Machine-learning estimates for materials that may not exist:

Task: estimate the ML-r2SCAN result for Ca4Sr2Au [C2/m].
Answer: elastic constant (C33) 28 GPa

Q: What does ML-r2SCAN give for Sr4GaSn [C2/c]?
A: The states at Fermi level is 0.328 per eV per atom.

Q: What does ML-r2SCAN give for LaMg2 [Cmcm]?
A: The interband ε2 (3 eV) is 7.54.

Task: estimate the ML-r2SCAN result for monoclinic SrNbF7 [P21/c, No. 14].
Answer: distance to the next valence band 0.000 eV